Surrogate-model predictions

Within ML-estimated r2SCAN+rVV10, cubic NiAl(110)/orthorhombic HfSi$_{2}$(010) is found to have a work per unit area to separate the interface into two free surfaces of 3.3 J/m^2.